{"formula": "orthorhombic Hf15Cr2Te22C", "sg": "Ama2", "xc": "ML-r2SCAN+rVV10", "DOS at E_F with SOC [per eV per atom]": 0.300}
{"formula": "cubic Cs2ZnSrF6", "sg": "Fm-3m", "xc": "ML-r2SCAN+U shifted to the HSE06 gap", "lowest photon energy with direct absorption coefficient α_dir ≥ 1 μm⁻¹ [eV]": 8.57}